Compound  Theory  Remark  Young's modulus [GPa]
a-Ca31.5In14.8O53.7  ML-r2SCAN+rVV10  a learned potential made the glass  78
amorphous Al67Ni21Hf12 oxide  ML-r2SCAN+rVV10  a learned potential made the glass  151
amorphous Ge22Si4Se74  ML-r2SCAN+rVV10  a learned potential made the glass  12.9
a-Nb26.3La3.2O70.5  ML-r2SCAN+rVV10  a learned potential made the glass  67
amorphous indium-tellurium-selenium (12 at.% In, 51 at.% Te and 37 at.% Se)  ML-r2SCAN+rVV10  a learned potential made the glass  21.0
amorphous Ge56Se24Te20  ML-r2SCAN+rVV10  a learned potential made the glass  35.3
a-SiC:H (6 at.% Si, 74 at.% C and 20 at.% H, density 2.151 g/cm³)  ML-r2SCAN+rVV10  a learned potential made the glass  197
a-Al31.1Hf5.4La2.3O61.1  ML-r2SCAN+rVV10  a learned potential made the glass  146
a-Ti12Ta10.7Zr6.9Ge1.9O68.5  ML-r2SCAN+rVV10  a learned potential made the glass  107
amorphous Nb51La41Si8 oxide  ML-r2SCAN+rVV10  a learned potential made the glass  75
amorphous P73Bi17La10 oxide  ML-r2SCAN+rVV10  a learned potential made the glass  50.7
a-Al11In11Zn11Ga9.3O57.8  ML-r2SCAN+rVV10  a learned potential made the glass  108
amorphous Te57P23B20 oxide  ML-r2SCAN+rVV10  a learned potential made the glass  48.6
a-Zr23.4Si7.1La3.4O66.1  ML-r2SCAN+rVV10  a learned potential made the glass  115
amorphous Zn53W24Si16Mg7 oxide  ML-r2SCAN+rVV10  a learned potential made the glass  65
amorphous Ti78Bi16La6 oxide  ML-r2SCAN+rVV10  a learned potential made the glass  106